Output of a DFT surrogate for known or invented materials (not simulated directly).

AsCoGaSe (space group P3), V(Ga) center, defect formation energy minimized over growth conditions; ML-r2SCAN with HSE06 band edges (remark: further charges may be stable); formation energy with Fermi level in mid gap: 1.69 eV
O₈Sr₂Zr₃ (space group C2/m), Agᵢ center, defect formation energy minimized over growth conditions; ML-r2SCAN with HSE06 band edges (remark: further charges may be stable); formation energy with Fermi level in mid gap: 1.92 eV
Ag₂Al₂SSe₃ (space group C2), Mg(Al) center, defect formation energy minimized over growth conditions; ML-r2SCAN with HSE06 band edges (remark: further charges may be stable); formation energy with Fermi level in mid gap: 0.35 eV
Pt₃S₈Ta₂ (space group Pbam), Cr(Pt) center, defect formation energy minimized over growth conditions; ML-r2SCAN with HSE06 band edges (remark: further charges may be stable); formation energy with Fermi level in mid gap: 0.69 eV
AgPSr₂ (space group R3̄m), Pᵢ center, defect formation energy minimized over growth conditions; ML-r2SCAN+rVV10 with HSE06 band edges (remark: further charges may be stable); formation energy with Fermi level in mid gap: 1.28 eV
S₃SeW₂ (space group Pm), P(S) center, defect formation energy minimized over growth conditions; ML-r2SCAN+rVV10 with HSE06 band edges (remark: further charges may be stable); formation energy with Fermi level in mid gap: 0.43 eV
O₉PbSb₂Ta₂ (space group R32), Hᵢ center; an ML model of the study of a defect (r2SCAN+rVV10, against HSE06's band edges) (remark: further charges may be stable); defect's formation energy in mid-gap, under the growth that favours it: 0.44 eV
Al₂O₅Sr₂ (space group Ima2), Li(Sr) center, defect formation energy minimized over growth conditions; ML-r2SCAN with HSE06 band edges (remark: further charges may be stable); formation energy with Fermi level in mid gap: 0.44 eV
Ca₂Ge (space group Pnma), Pt(Ge) center, defect formation energy minimized over growth conditions; ML-r2SCAN with HSE06 band edges (remark: further charges may be stable); formation energy with Fermi level in mid gap: 0.84 eV
GaP (space group P6₃mc), Ge(P) center, defect formation energy minimized over growth conditions; ML-r2SCAN with HSE06 band edges (remark: further charges may be stable); formation energy with Fermi level in mid gap: 0.21 eV
Ba₂NiO₃ (space group P3̄m1), V(O) center, defect formation energy minimized over growth conditions; ML-r2SCAN with HSE06 band edges (remark: further charges may be stable); formation energy with Fermi level in mid gap: 0.61 eV
CuGaSeS (space group I212121), Pr on Cu's site, in the growth that favours it most; ML-r2SCAN with HSE06 band edges (remark: further charges may be stable); formation energy with Fermi level in mid gap: 2.96 eV